Compound  Symmetry  Functional  Remark  Result
Ce3ZnS6  Cmc21  ML-HSE06  -  estimated E<sub>gap</sub> 0.05 eV
Ca<sub>3</sub>Pt<sub>4</sub>Y  No. 139  ML-r2SCAN  -  estimated E<sub>gap</sub> 0.00 eV
PbZr0.25Hf0.75O3/Ca0.5Pb0.5SnO3 on SrTiO3(001)  -  an ML model of a dielectric-dependent hybrid+SOC  this method failed a lab check  conduction band offset E<sub>c</sub>(Ca<sub>0.5</sub>Pb<sub>0.5</sub>SnO<sub>3</sub>) − E<sub>c</sub>(PbZr<sub>0.25</sub>Hf<sub>0.75</sub>O<sub>3</sub>) 0.43 eV
BaCu<sub>2</sub>Pd<sub>3</sub>  No. 65  ML-r2SCAN  -  shear elastic modulus 40.8 GPa
elemental phosphorus  No. 166  ML-r2SCAN+rVV10  -  average linear thermal expansion coefficient at room temperature 12.5 10⁻⁶/K
AuBi<sub>2</sub>Sn<sub>3</sub>Sr<sub>3</sub>  No. 189  ML-r2SCAN+rVV10  -  shear elastic modulus 12.6 GPa
film of La<sub>3</sub>In on 4H-SiC(000-1)  -  ML-r2SCAN with HSE06 band edges  this method failed a lab check  n-type Schottky barrier height 2.13 eV
C12H8O14Pb2  P-1  ML-r2SCAN+rVV10  -  B<sub>0</sub> 33.3 GPa
a-Si<sub>0.51</sub>B<sub>0.26</sub>K<sub>0.23</sub>O<sub>1.525</sub>  -  ML-r2SCAN+rVV10  a learned potential made the glass  energy of formation from the elements -2.76 eV/atom
CaGe<sub>4</sub>Mn<sub>4</sub>Zr  No. 12  ML-r2SCAN  -  B<sub>0</sub> 79 GPa
SrCoWO6  P312  ML-r2SCAN+U  -  electron band mass 10.4 mₑ
Pd(001) bonded to rutile-structured TiO<sub>2</sub>(101)  -  ML-r2SCAN+rVV10 with HSE06 band edges  -  n-type Schottky barrier height 0.85 eV